Properties predicted by machine learning for known or invented materials (not calculations)

When Pt5CoFe3In2Cr2 (P4/mmm) is calculated with ML-r2SCAN, the bulk modulus is 172 GPa.